Learned estimates of DFT results for known or invented materials (not first-principles results)

According to ML-r²SCAN+rVV10, the (1-21) face of triclinic TiCaS3 in P1, No. 1 has an ionization potential of 6.1 eV. According to ML-r²SCAN+rVV10, the (101) surface of KTlTe in Pnma has an ionization potential of 3.6 eV. According to ML-DFT-r2SCAN, the (010) face of orthorhombic AgZn2Ho3Se3F8 in Pbcm, No. 57 (remark: 4f levels left out) has an ionization potential of 5.8 eV. According to ML-DFT-r2SCAN, the (001) surface of CsBe4N3 in P4/mmm has an ionization potential of 1.2 eV. At the ML-r²SCAN+rVV10 level, the (30-1) face of monoclinic SrBiBF10 in P21/c, No. 14 shows an ionization potential of 10.0 eV. At the ML-r²SCAN+rVV10 level, the (01-15) face of rhombohedral Nb2Sr3O8 in R-3m, No. 166 shows an ionization potential of 6.5 eV. According to ML-DFT-r2SCAN, the (010) face of monoclinic TaMgLaBaO6 in Pc, No. 7 has an ionization potential of 5.8 eV. At the ML-r²SCAN+rVV10 level, the (0001) surface of TiO2 in P63/mmc shows an ionization potential of 8.7 eV. According to ML-DFT-r2SCAN, the (001) face of orthorhombic ZnNbBeY3N6 in Pnma, No. 62 has an ionization potential of 4.4 eV. At the ML-DFT-r2SCAN level, the (100) face of monoclinic Ge2CdPbSe2O2 in C2, No. 5 shows an ionization potential of 5.0 eV. At the ML-DFT-r2SCAN level, the (0001) face of trigonal Ga2RhF9 in P-3m1, No. 164 shows an ionization potential of 8.1 eV. At the ML-DFT-r2SCAN level, the (-111) face of triclinic AlZr7BS7O10 in P-1, No. 2 shows an ionization potential of 6.2 eV. At the ML-r²SCAN+rVV10 level, the (11-20) face of rhombohedral TiONH in R3m, No. 160 shows an ionization potential of 5.6 eV. According to ML-r²SCAN+D4, the (010) face of triclinic InAsO3 in P-1, No. 2 has an ionization potential of 6.3 eV. At the ML-DFT-r2SCAN level, the (102) surface of BaLaAlO4 in P212121 shows an ionization potential of 4.6 eV. According to ML-DFT-r2SCAN, the (001) face of monoclinic InTlSe2 in C2/c, No. 15 has an ionization potential of 5.5 eV. At the ML-DFT-r2SCAN level, the (120) surface of CaSiO3 in Pnma shows an ionization potential of 6.4 eV. At the ML-r²SCAN+rVV10 level, the (110) surface of Al3PbN3O13 in P21/c shows an ionization potential of 7.4 eV. According to ML-r²SCAN+U+rVV10, the (011) face of monoclinic CrMgO4 in C2/c, No. 15 has an ionization potential of 8.1 eV. According to ML-DFT-r2SCAN, the (11-20) face of rhombohedral SnScSe3 in R-3, No. 148 has an ionization potential of 5.6 eV. According to ML-r²SCAN+rVV10, the (111) face of cubic SrBa2TeO6 in Fm-3m, No. 225 has an ionization potential of 3.2 eV. According to ML-r²SCAN+rVV10, the (10-10) face of trigonal ordered LiPaTe0.25Se0.75S2 in P31m, No. 157 has an ionization potential of 5.6 eV. At the ML-r²SCAN+rVV10 level, the (1-11) face of triclinic PbCuLaCa4Se3S4 in P-1, No. 2 shows an ionization potential of 4.5 eV. According to ML-DFT-r2SCAN, the (320) surface of KInO2 in Pna21 has an ionization potential of 4.0 eV.